Surrogate-model predictions

Li(111) grown on Au(110) by ML-predicted r2SCAN+rVV10 → W$_{sep}$ 3.09 J/m2
SrPd$_2$(111) grown on GaS(0001) by ML-predicted r2SCAN+rVV10 (remark: this method failed a lab check: work of separation) → W$_{sep}$ 0.98 J/m2
Tc(10-10) grown on CuAlTe$_2$(110) by ML-predicted r2SCAN+rVV10 (remark: this method failed a lab check: work of separation) → W$_{sep}$ 2.11 J/m2
TiAlN$_2$(001) [rock salt (100)] grown on Sn(101) by ML-predicted r2SCAN+rVV10 → W$_{sep}$ 1.44 J/m2
Ti(0001) grown on NdAlO$_3$(0001) by ML-predicted r2SCAN+rVV10 (remark: this method failed a lab check: work of separation) → W$_{sep}$ 2.53 J/m2
MoP(0001) grown on MnGa(001) by ML-predicted r2SCAN+rVV10 → W$_{sep}$ 4.55 J/m2
SrMg$_2$Sb$_2$(0001) grown on RbLaO$_2$(10-14) by ML-predicted r2SCAN+rVV10 → W$_{sep}$ 0.87 J/m2
MgSiAs$_2$(101) grown on SnSe(010) [Cmcm] by ML-predicted r2SCAN+rVV10 → W$_{sep}$ 0.52 J/m2
Fd-3m Ge(100) on Fm-3m SnF3(100) by ML-predicted r2SCAN+rVV10 → W$_{sep}$ 0.54 J/m2
I41/a CaWO4(112) on Ibam Ba2ZnSb2(010) by ML-predicted r2SCAN+rVV10 → W$_{sep}$ 0.75 J/m2
F-43m ScNiBi(100) on Fd-3m Ge(100) by ML-predicted r2SCAN+rVV10 → W$_{sep}$ 1.81 J/m2
Li$_3$Sb(100) grown on NaBr(100) by ML-predicted r2SCAN+rVV10 → W$_{sep}$ 0.43 J/m2